Machine-learning estimates, not calculations

Within surrogate r2SCAN+rVV10, Im-3m Nb(110) on P4/nmm HfSiS(001) is found to have a work of separation of 2.3 J/m².
cubic LaNi2(111) grown on cubic HfRu(110) was studied in surrogate r2SCAN+rVV10, where its work of separation equals 3.1 J/m².
tungsten(111) [Im-3m] grown on orthorhombic Sr2PdO3(101) was studied in surrogate r2SCAN+rVV10 (remark: this method failed a lab check: work of separation), where its work of separation equals 1.6 J/m².
tetragonal copper gallium sulfide (110) grown on rhombohedral RbErO2(10-14) was studied in surrogate r2SCAN+rVV10, where its work of separation equals 0.8 J/m².
Pm-3m PrHg(110) on P-6m2 MoP(10-10) was studied in surrogate r2SCAN+rVV10, where its work of separation equals 2.5 J/m².
Within surrogate r2SCAN+rVV10, Fm-3m Pd(111) on Cc Cu2GeS3(010) (remark: this method failed a lab check: work of separation) is found to have a work of separation of 2.1 J/m².
Within surrogate r2SCAN+rVV10, P63/mcm Zr5Al3C(10-10) on R-3m RbSmO2(10-11) (remark: this method failed a lab check: work of separation) is found to have a work of separation of 1 J/m².
P-3m1 Ta2C(01-11) on I4/mcm Mo5Ge3(110) was studied in surrogate r2SCAN+rVV10, where its work of separation equals 3.8 J/m².
cubic silver(100) grown on cubic aluminum phosphide (100) was studied in surrogate r2SCAN+rVV10 (remark: this method failed a lab check: work of separation), where its work of separation equals 1.3 J/m².
Fm-3m TiN(100) on P-62m TaN(10-10) was studied in surrogate r2SCAN+rVV10, where its work of separation equals 3.4 J/m².
Within surrogate r2SCAN+rVV10, rhombohedral LiPb(11-20) grown on orthorhombic cadmium diphosphide (100) (remark: this method failed a lab check: work of separation) is found to have a work of separation of 0.9 J/m².
Within surrogate r2SCAN+rVV10, orthorhombic divanadium carbide (110) grown on hexagonal LiPd(10-11) is found to have a work of separation of 3.2 J/m².
Pm-3m Sc3InN(110) on Fm-3m AgCl(110) was studied in surrogate r2SCAN+rVV10 (remark: this method failed a lab check: work of separation), where its work of separation equals 2.2 J/m².
Within surrogate r2SCAN+rVV10, Fm-3m TiC(100) on Cmmm BiTi8O7(010) is found to have a work of separation of 2.6 J/m².
Within surrogate r2SCAN+rVV10, tetragonal lead titanate (100) grown on tetragonal Bi2OS2(001) is found to have a work of separation of 1.2 J/m².
cubic scandium trialuminide (111) grown on tetragonal AlInP2(100) [zincblende (110)] was studied in surrogate r2SCAN+rVV10 (remark: this method failed a lab check: work of separation), where its work of separation equals 1.5 J/m².
Within surrogate r2SCAN+rVV10, cubic PrCd(110) grown on monoclinic gallium(III) selenide (010) (remark: this method failed a lab check: work of separation) is found to have a work of separation of 1.8 J/m².
Within surrogate r2SCAN+rVV10, F-43m ScPtSb(110) on P42/mnm MgF2(100) is found to have a work of separation of 0.6 J/m².
Fd-3m YRh2(110) on Pnma Ni3B(010) was studied in surrogate r2SCAN+rVV10, where its work of separation equals 4.1 J/m².
Within surrogate r2SCAN+rVV10, Pnma TiB(101) on Pnma BaCl2(001) (remark: this method failed a lab check: work of separation) is found to have a work of separation of 1.2 J/m².
cubic YZn(110) grown on silica(110) [I-42d] was studied in surrogate r2SCAN+rVV10 (remark: this method failed a lab check: work of separation), where its work of separation equals 2.4 J/m².
Within surrogate r2SCAN+rVV10, Pm-3m NdHg(110) on P6/mmm LaCu2(10-11) is found to have a work of separation of 1.9 J/m².
Pm-3m ErMg(100) on P4/mmm K2PdCl4(111) was studied in surrogate r2SCAN+rVV10 (remark: this method failed a lab check: work of separation), where its work of separation equals 2.8 J/m².
Within surrogate r2SCAN+rVV10, orthorhombic Ti3B4(001) grown on cubic FeCo(110) is found to have a work of separation of 4.1 J/m².